Neural-network predictions for possibly hypothetical materials

Compound; Space group; System; Method; Remark; Result
Y₃TeO₆(BO₃); Pmc2₁, no. 26; -; ML-DFT (r2SCAN); -; static dielectric constant 12.0
In2ZrN3; P-3m1; (10-11) surface; ML-DFT (r2SCAN); -; work function 3.85 eV
Mo₂P₂WSe₁₀S; P1̄, no. 2; -; ML-r2SCAN+rVV10; -; mean lattice thermal conductivity with one isotope of each element at 300 K by the Boltzmann equation in r2SCAN 4.1 W/(m K)
film of Ni (001) on LaOBr (001); -; -; ML-r2SCAN+rVV10 with HSE06 band edges; -; electron barrier 1.42 eV
ScS (100) [Fm3̄m]/GeAsSe (001) [Pnna] interface; -; -; ML-r2SCAN+rVV10 with HSE06 band edges; this method failed a lab check; electron barrier 0.66 eV
Mg₀.₃₇Sn₀.₃₅In₀.₂₈O₁.₄₉ glass; -; -; ML-DFT (r2SCAN); a learned potential made the glass; static dielectric constant 14.0
SrZr4(AsO4)6; R-3; Ti on Zr's site; ML-hybrid DFT (HSE06); further charges may be stable; transition level above valence band (+1/0) 0.79 eV
KMoO3(OH); P212121; (010) surface, from the bulk band edges; ML-hybrid DFT (HSE06); -; ionization potential 8.29 eV
AcNiO2; P4/mmm; -; ML-DFT (r2SCAN); -; plasma energy in r2SCAN 1.49 eV
In₀.₆₂W₀.₁₉Na₀.₁₉O₁.₅₉ glass; -; -; ML-DFT (r2SCAN); a learned potential made the glass; static dielectric constant 15.3
Sr₂ZnGe₂O₇; P2₁/c, no. 14; -; ML-DFT (r2SCAN); -; electronic permittivity 3.09
Fe(110) on MoO2(010) (tugarinovite structure); -; -; ML-r2SCAN+rVV10; this method failed a lab check; work of separation 2.73 J/m²
Sr₀.₅Pb₀.₅Zr₀.₂₅Ge₀.₇₅O₃/NaSbO₃ heterojunction grown on K₀.₅Ag₀.₅Ta₀.₂₅Nb₀.₇₅O₃(001); -; -; an ML model of a dielectric-dependent hybrid+SOC; this method failed a lab check; electron barrier from the first layer into the second -2.11 eV
PtSi; Cmcm; (011) surface; ML-DFT (r2SCAN); -; work function 5.00 eV
La₂O₂(O₂); C2/m, no. 12; neutral lanthanum vacancy (V_La), in the lanthanum-rich limit; ML-DFT (r2SCAN); -; formation energy 12.96 eV
S₀.₃₉Ge₀.₃₆Se₀.₁₄Sb₀.₁₁ glass; -; -; ML-r2SCAN+D3; a learned potential made the glass; formation energy -0.16 eV/atom
SrHfₓSn₁₋ₓO₃ (x = 0.5)/BiGaₓY₁₋ₓO₃ (x = 0.5) heterojunction grown on BaHf₀.₇₅Sn₀.₂₅O₃(001); -; -; an ML model of a dielectric-dependent hybrid+SOC; this method failed a lab check; hole barrier from the first layer into the second -1.26 eV
Mn₆Ge₈Pt₇F; I4̄3m, no. 217; -; ML-DFT (r2SCAN); -; shear modulus 35.3 GPa
Ga3Y on amorphous HfSiO4; -; -; ML-DFT (r2SCAN); "a learned potential made the glass; this method failed a lab check"; effective work function 3.79 eV
Cu2ZnSnTe3Se; Cm; -; ML-r2SCAN+rVV10; without LO-TO splitting; highest zone-center phonon frequency 215 cm⁻¹
AlTa₂N₃(112̄2) slab; P6₃/mcm, no. 193; -; ML-DFT (LDA); -; surface energy 2.99 J/m²
ordered Hf₀.₅Zr₀.₅Br₄; C2, no. 5; -; ML-HSEsol; -; estimated band gap 3.64 eV
ScTiB₄; Immm, no. 71; -; ML-DFT (r2SCAN); -; plasma frequency 5.01 eV
Pu₂(CN₂)N₂; P3̄m1, no. 164; -; ML-hybrid DFT (HSE06); -; estimated band gap 1.48 eV